Surrogate-model predictions for possibly hypothetical materials:

ML-DFT-r2SCAN gives the calcium bismuth copper sulfide CaBiCuS3 in P21/m, #11 a hole effective mass m_h* of 1.66 m_0.
ML-DFT-r2SCAN predicts that Li11Ti5O16 in P-1 has a B_0 of 109 GPa.
ML-r2SCAN with HSE06 band edges gives interstitial Zn (Zn_i) in Ti3O3N2 in Cm, #8 (growth conditions most conducive to defect formation) (remark: further charges may be stable) a defect formation energy E^f for a mid-gap Fermi level of -0.01 eV.
ML-DFT-r2SCAN predicts that a (10-1)-oriented surface of yttrium cobalt titanium nitride Y2CoTi2N5 in C2/m, #12 has a chlorine adsorption energy calculated with the r²SCAN functional of -1.95 eV.
ML-r2SCAN+rVV10 predicts that amorphous barium hafnium aluminum oxynitride (Ba0.54Hf0.42Al0.04O1.314N0.084) (remark: a learned potential made the glass) has a material density of 6.64 g/cm3.
ML-DFT-r2SCAN predicts that the sodium molybdenum lead oxide Na12MoPb4O17 in Cc, #9 has a modulus of elasticity in shear of 35.3 GPa.
ML-DFT-r2SCAN gives AlGaN2(10-10) contacted by TiP an interfacial energy of 1.26 J m⁻².
ML-r2SCAN+rVV10 gives TiN(100) covered by Li(110) (remark: this method failed a lab check) an interfacial work of separation of 1.40 J m⁻².